Predictions of a model fitted to DFT for real and hypothetical materials (not calculations):

| Formula | Functional | VBM of SrAgP relative to ZnS [eV] |
|---|---|---|
| P63/mmc SrAgP(10-14) on F-43m ZnS(110) | ML-r2SCAN+rVV10 with HSE06 band edges | 2.17 |